Machine-learning estimates for materials that may not exist (not simulated directly):

rhombohedral CuPd(0001) surface (R-3m, #166) | an ML model of the study of adsorption in HSE06+D4 (starting from r²SCAN's structures) | ΔE_ads(CO) at the HSE06-D4 level: -1.79 eV
monoclinic C8In3Mo4Te3Zr12(010) surface (Pm, #6) | an ML model of the study of adsorption in HSE06 (starting from r²SCAN's structures) | HSE06 adsorption energy of F: -1.09 eV